Learned estimates of DFT results for materials that may not exist (not first-principles results):

Calculations on rhombohedral Ir1 Mg1 O6 Sr3 [R3̄c] with ML-r2SCAN meta-GGA yield an incompressibility of 120 GPa.